crystal & symmetry & system & theory & remark & result \\
\hline
RaNb2O3(PO4)2 & R-3c & - & ML-r2SCAN meta-GGA & - & electron effective mass 1.59 m₀ \\
Sr6Am3Ta2Pd3O20 & P21/c & - & ML-r2SCAN meta-GGA & - & predicted bandgap 0.00 eV \\
ErPt5Ca2 & I4/mmm & (001) surface & ML-r2SCAN meta-GGA & - & surface energy per unit area 1.20 J/m^2 \\
CeScO3 & Pcca & - & ML-r2SCAN meta-GGA & - & bulk modulus K 126 GPa \\
Li4BaTe3 & P4/mmm & - & ML-HSE06 hybrid DFT & - & predicted bandgap 2.28 eV \\
Mg5Ag2Sb4 & I-4 & (101) surface, from the bulk band edges & ML-HSE06 hybrid DFT & - & ionization potential (IP) 4.49 eV \\
Hg3As4O12Br2 & R-3 & (0001) surface & ML-r2SCAN+rVV10 & - & ionization potential (IP) 7.73 eV \\
GaAs0.375Sb0.625/Al0.125Ga0.875Sb on GaSb(001) & - & - & ML-HSE06 + SOC & this method failed a lab check & conduction band offset Ec(second layer) − Ec(first layer) 0.46 eV \\
β-AlxIn1−xGaO3 (x = 0.5)/β-Al0.5In0.25Ga1.25O3 on a (010) β-Al0.25Ga1.75O3 substrate & - & - & an ML model of a dielectric-dependent hybrid + SOC & this method failed a lab check & conduction band offset Ec(second layer) − Ec(first layer) 0.36 eV \\
InAsSe3 & C2/m & - & ML-r2SCAN+rVV10 & - & electron effective mass 0.257 m₀ \\
LiAlO2 & R-3m & - & ML-r2SCAN meta-GGA & - & lattice contribution to the thermal conductivity at 300 K (directional average, single isotope per element, r2SCAN + BTE) 24.9 W/m·K \\
Zn4P6N12S & I-43m & interstitial Zn, in the growth that favours it most & ML-r2SCAN with HSE06 band edges & further charges may be stable & defect formation energy E^f for a mid-gap Fermi level 3.51 eV \\